Predictions of a model fitted to DFT for known or invented materials.

## NbN (100) contact to PtSe2 monolayer
ML-r²SCAN+rVV10 results
work of separation without relaxation: 1.55 J/m2